- C18H14ClF3O2 (P21): ML-HSEsol predicted bandgap energy 4.20 eV
- glassy Si0.7B0.24Al0.06O1.85: ML-r²SCAN with HSE06's shift (remark: a learned potential made the glass; this method failed a lab check) predicted optical band gap Eg from the Tauc plot 7.93 eV
- ZrAl3–GaN (0001) interface: ML-r²SCAN with HSE06 band edges (remark: this method failed a lab check) φBn 0.43 eV
- amorphous Hf70Al30 oxynitride with 46% N: ML-r²SCAN with HSE06's shift (remark: a learned potential made the glass; this method failed a lab check) predicted optical band gap Eg from the Tauc plot 3.51 eV
- MgPtIrO6 (P-31c), at 300 K: ML-DFT-r2SCAN lattice thermal conductivity without isotope scattering 13.6 W/m·K
- FrK2As (P-3m1), Mg on Fr's site: ML-r²SCAN+rVV10 with HSE06 band edges (remark: further charges may be stable) charge-state transition level (0/−1) referenced to the VBM 0.85 eV
- BiAl2Se4 (P4/nnc): ML-DFT-r2SCAN low-frequency dielectric constant 15.0
- glassy Si0.93Sc0.07O1.96: an ML model of a learned potential density ρ 2.24 g/cm3